Crystal  Functional  Remark  W_sep [J/m2]
W(110)/rhombohedral trifluoride-type AlF₃(011̄2) interface  ML-r2SCAN+rVV10  this method failed a lab check  0.72
Bi(0001)/rock salt-type CaO(001) interface  ML-r2SCAN+rVV10  this method failed a lab check  0.33
Ag(001)/lithium niobate-type LiTaO₃(112̄0) interface  ML-r2SCAN+rVV10  this method failed a lab check  0.73
Y(0001)/Si-terminated caesium chloride-type RuSi(111) interface  ML-r2SCAN+rVV10  this method failed a lab check  3.56
TiAl(101)/VSi-terminated A15-type V₃Si(001) interface  ML-r2SCAN+rVV10  this method failed a lab check  3.92
Bi(0001)/ζ-Fe2N-type V₂C(111) interface  ML-r2SCAN+rVV10  this method failed a lab check  1.81
Mo(110)/ThH2-type Pt₂Si(100) interface  ML-r2SCAN+rVV10  this method failed a lab check  4.23
Co(0001)/SiC(112̄0) (4H type) interface  ML-r2SCAN+rVV10  this method failed a lab check  3.19
Cu(001) on RhSi(110) (FeSi structure)  ML-r2SCAN+rVV10  this method failed a lab check  3.00
Y(0001) on NaF(110) (rock salt structure)  ML-r2SCAN+rVV10  this method failed a lab check  0.96
Ag(111) on NbN(110) (rock salt structure)  ML-r2SCAN+rVV10  this method failed a lab check  2.14
La(111)/SiO₂(100) (rutile type) interface  ML-r2SCAN+rVV10  this method failed a lab check  0.92
Sb(0001) on LaAlO3(11−20) (rhombohedral perovskite structure)  ML-r2SCAN+rVV10  this method failed a lab check  0.40
Al(111) on CoSi2(110) (fluorite structure)  ML-r2SCAN+rVV10  this method failed a lab check  2.72
K(110)/La-terminated X1 oxyorthosilicate-type La₂SiO₅(010) interface  ML-r2SCAN+rVV10  this method failed a lab check  0.48
Al(001)/β-YF3-type YF₃(010) interface  ML-r2SCAN+rVV10  this method failed a lab check  0.23